Output of a DFT surrogate for materials that may not exist:

InAuTe4 in P2/m was studied in ML-r2SCAN+rVV10, where its estimated Eg^SOC equals 0.00 eV.

Within ML-DFT-r2SCAN, Ba4Zn3GaSi8Pd4 in I4mm is found to have an estimated Eg^SOC of 0.00 eV.

BaCeO2(TeO3)2 in C2/m was studied in ML-r2SCAN+rVV10, where its estimated Eg^SOC equals 1.36 eV.

Fr2Ag2BaCl6 in C2/m was studied in ML-DFT-HSE06, where its estimated Eg^SOC equals 4.34 eV.

Within ML-DFT-r2SCAN, VAg15N16H16O48F32 in Cm is found to have an estimated Eg^SOC of 1.09 eV.

Sr4IrGa3 in Pmm2 was studied in ML-DFT-r2SCAN, where its estimated Eg^SOC equals 0.00 eV.

Ca2SPt4In3 in P-4m2 was studied in ML-DFT-r2SCAN, where its estimated Eg^SOC equals 0.00 eV.

OsAl2 in Cmce was studied in ML-DFT-r2SCAN, where its estimated Eg^SOC equals 0.71 eV.

C10H6Cl4GaNS2 in P-1 was studied in ML-DFT-HSE06, where its estimated Eg^SOC equals 2.95 eV.

Ta6Fe3Au in P2_1/m was studied in ML-DFT-r2SCAN, where its estimated Eg^SOC equals 0.00 eV.

In2Sn2RhAu2 in C2/c was studied in ML-DFT-r2SCAN, where its estimated Eg^SOC equals 0.00 eV.

LaIn3I6 in P2_1/c was studied in ML-DFT-HSE06, where its estimated Eg^SOC equals 2.67 eV.

Within ML-DFT-r2SCAN, Lu10Hf16In7N11 in R-3m is found to have an estimated Eg^SOC of 0.00 eV.

Na2Ag3BrCl4 in Pca2_1 was studied in ML-r2SCAN+rVV10, where its estimated Eg^SOC equals 1.92 eV.

LiBiO3 in R3c was studied in ML-DFT-r2SCAN, where its estimated Eg^SOC equals 0.83 eV.

Within ML-DFT-HSE06, Zr2AgN in Cmcm is found to have an estimated Eg^SOC of 0.00 eV.